Within ML-r2SCAN with HSE06 band edges, a boron dopant on a carbon site in LiCa2C3H (space group P4/mbm) (in the growth that favours it most) (remark: further charges may be stable) is found to have a formation energy ΔEf with the Fermi level at the center of the bandgap of 0.31 eV.